# Properties predicted by machine learning for possibly hypothetical materials

With ML-r²SCAN, we obtain for Ga9Sc2Ti in No. 123 a second-order elastic constant C66 of 41.2 GPa.
With ML-r²SCAN, we obtain for MgZr6In6CuAg5 in Amm2 a second-order elastic constant C66 of 64.8 GPa.
Calculations on Ag2BaRuZn in No. 44 with ML-r²SCAN yield a second-order elastic constant C66 of 14.0 GPa.
Calculations on Zr4N5 in I4/m with ML-r²SCAN yield a second-order elastic constant C66 of 146.7 GPa.
Calculations on AsCa3Pt8Rh4Si2 in No. 1 with ML-r²SCAN yield a second-order elastic constant C66 of 58.4 GPa.
Calculations on In3Au2Zn4 in C2/m with ML-r²SCAN yield a second-order elastic constant C66 of 23.0 GPa.
With ML-r²SCAN+rVV10, we obtain for Hg6O4Se8Sn3 in No. 122 a second-order elastic constant C66 of 15.0 GPa.
Calculations on Ge4Ni3P2Sr3 in No. 63 with ML-r²SCAN yield a second-order elastic constant C66 of 44.2 GPa.
With ML-r²SCAN, we obtain for GaNi3Si5 in No. 15 a second-order elastic constant C66 of 78.4 GPa.
With ML-r²SCAN, we obtain for IMnP in No. 2 a second-order elastic constant C66 of 22.6 GPa.
With ML-r²SCAN+rVV10, we obtain for AgIn2MgTe4 in No. 42 a second-order elastic constant C66 of 10.0 GPa.
With ML-r²SCAN, we obtain for Cr2CuGa in I4/mmm a second-order elastic constant C66 of 102.6 GPa.